Neural-network predictions for real and hypothetical materials (not first-principles results)

glassy HfSiAlON (19.7 at.% Hf, 10 at.% Si, 6.1 at.% Al, 55.2 at.% O and 9 at.% N) was studied in ML-r2SCAN+rVV10 (remark: a learned potential made the glass), where its Young's modulus equals 134 GPa.